formula  symmetry  theory  formation energy [eV per atom]
Ca5Sn3H  I4/mcm  ML-PBEsol  -0.69
K3RuH7  Fmm2  ML-r2SCAN  -0.34
Cs2Zn3SiP4  Ibam  ML-HSE06  -0.45
Ba2GaNbO6  Fm-3m  ML-r2SCAN  -2.95